According to ML-r2SCAN with HSE06 band edges, Be<sub>5</sub>Au in contact with O-terminated diamond(001) (remark: this method failed a lab check) has an n-type barrier height of 2.7 eV.

At the ML-r2SCAN with HSE06 band edges level, TiZn3 on SiGe(001) (remark: this method failed a lab check) shows an n-type barrier height of 0.5 eV.

At the ML-r2SCAN with HSE06 band edges level, Ni<sub>2</sub>B in contact with Si(001), with segregated Al (remark: this method failed a lab check) shows an n-type barrier height of 0.6 eV.

At the ML-r2SCAN with HSE06 band edges level, Mg<sub>5</sub>Ga<sub>2</sub> in contact with GaN(000-1) (remark: this method failed a lab check) shows an n-type barrier height of 0.5 eV.

At the ML-r2SCAN with HSE06 band edges level, MgCu<sub>2</sub> in contact with O-terminated diamond(110) (remark: this method failed a lab check) shows an n-type barrier height of 3.8 eV.

At the ML-r2SCAN with HSE06 band edges level, ScB<sub>12</sub> in contact with CdZnTe<sub>2</sub>(001) (remark: this method failed a lab check) shows an n-type barrier height of 0.6 eV.

According to ML-r2SCAN with HSE06 band edges, YAs in contact with AlSb(001) (remark: this method failed a lab check) has an n-type barrier height of 1.0 eV.

According to ML-r2SCAN with HSE06 band edges, PdPb<sub>2</sub> in contact with SiGe(110) (remark: this method failed a lab check) has an n-type barrier height of 0.8 eV.

At the ML-r2SCAN with HSE06 band edges level, RuB2 on Ge(110) (remark: this method failed a lab check) shows an n-type barrier height of 0.5 eV.

At the ML-r2SCAN with HSE06 band edges level, AuSb2 on β-Ga2O3(100) (remark: this method failed a lab check) shows an n-type barrier height of 0.8 eV.

According to ML-r2SCAN with HSE06 band edges, Sc<sub>5</sub>Sn<sub>3</sub> in contact with α-Ga<sub>2</sub>O<sub>3</sub>(0001) (remark: this method failed a lab check) has an n-type barrier height of 0.0 eV.

According to ML-r2SCAN with HSE06 band edges, Ti5Ge3 on 6H-SiC(0001) (remark: this method failed a lab check) has an n-type barrier height of 0.7 eV.